Machine-learning estimates, not calculations

Compound & Symmetry & Case & Theory & Remark & Result \\
\hline
wurtzite ZnO & P63mc & Mo on Zn's site next to Sn on Zn's site & surrogate hybrid DFT (HSE06) & shallow levels aren't counted & triple donor level (2+/3+) above E$_v$ 1.66 eV \\
zinc-blende CdTe & F-43m & Cu on Cd's site next to interstitial F & ML-predicted hybrid DFT (HSE06) & - & binding energy for E$_F$ = E$_v$ + E$_g$/2 (energy released on pairing) -0.36 eV \\
α-quartz silica & - & Nb replacing Si complexed with a vacancy on the Si sublattice & ML-estimated hybrid DFT (HSE06) & - & binding energy for $\mathrm{Nb_{Si}}^{0}$ + $\mathrm{V_{Si}}^{3-}$ -> ($\mathrm{Nb_{Si}}$–$\mathrm{V_{Si}}$)$^{3-}$ (energy released on pairing) 3.96 eV \\
hafnon (hafnium silicate) & - & C replacing Hf complexed with S replacing O & ML-hybrid DFT (HSE06) & - & binding energy for $\mathrm{C_{Hf}}^{0}$ + $\mathrm{S_{O}}^{4+}$ -> ($\mathrm{C_{Hf}}$–$\mathrm{S_{O}}$)$^{4+}$ (energy released on pairing) 4.07 eV \\
hexagonal boron nitride & - & Ru interstitial migration, q = +2 & surrogate DFT (r2SCAN) & - & migration barrier 0.75 eV \\
monoclinic hafnium oxide & P2$_1$/c & Ag replacing Hf complexed with Sn replacing Hf & surrogate hybrid DFT (HSE06) & shallow levels aren't counted & acceptor level (-/0) below E$_c$ 4.81 eV \\
corundum alumina & - & Ni interstitial migration, q = +1 & estimated hybrid DFT (HSE06) & - & migration barrier 2.11 eV \\
monoclinic ordered Hf$_{0.5}$Zr$_{0.5}$O$_2$ & Pc & Fe replacing Zr complexed with W replacing Hf, chemically ordered alloy & ML-estimated hybrid DFT (HSE06) & shallow levels aren't counted & transition level (4-/3-) above E$_v$ 5.18 eV \\
gallium nitride & - & Ca replacing Ga complexed with Cr at an interstitial site & ML-estimated hybrid DFT (HSE06) & shallow levels aren't counted & double donor level (+/2+) above E$_v$ 1.17 eV \\
rhombohedral lanthanum aluminate & - & Ag interstitial migration, q = 0 & ML-estimated DFT (r2SCAN) & - & migration barrier 1.26 eV \\
indium phosphide & - & Be replacing In complexed with a P interstitial & ML-estimated hybrid DFT (HSE06) & - & binding energy for $\mathrm{Be_{In}}^{-}$ + $\mathrm{P_{i}}^{+}$ -> ($\mathrm{Be_{In}}$–$\mathrm{P_{i}}$)$^{0}$ (energy released on pairing) 1.12 eV \\
rutile SnO2 & P42/mnm & Ga on Sn's site next to I on O's site & ML-predicted hybrid DFT (HSE06) & - & binding energy for p-type limit, E$_F$ = E$_v$ (energy released on pairing) 1.88 eV \\
beta-gallium oxide & - & Mo replacing Ga complexed with Sb replacing Ga & ML-estimated hybrid DFT (HSE06) & - & binding energy for $\mathrm{Mo_{Ga}}^{2+}$ + $\mathrm{Sb_{Ga}}^{2+}$ -> ($\mathrm{Mo_{Ga}}$–$\mathrm{Sb_{Ga}}$)$^{4+}$ (energy released on pairing) -1.29 eV \\
silicon & - & substitutional Cu atom complexed with C at an interstitial site & ML-predicted hybrid DFT (HSE06) & - & binding energy for $\mathrm{Cu_{Si}}^{-}$ + $\mathrm{C_{i}}^{0}$ -> ($\mathrm{Cu_{Si}}$–$\mathrm{C_{i}}$)$^{-}$ (energy released on pairing) 1.64 eV \\
bixbyite scandium oxide & - & Pt interstitial migration, q = +2 & ML-estimated DFT (r2SCAN) & - & migration barrier 2.03 eV \\
sinoite (disilicon dinitride oxide) & - & Lu replacing Si complexed with H at an interstitial site & ML-hybrid DFT (HSE06) & - & binding energy for $\mathrm{Lu_{Si}}^{-}$ + $\mathrm{H_{i}}^{-}$ -> ($\mathrm{Lu_{Si}}$–$\mathrm{H_{i}}$)$^{2-}$ (energy released on pairing) -0.26 eV \\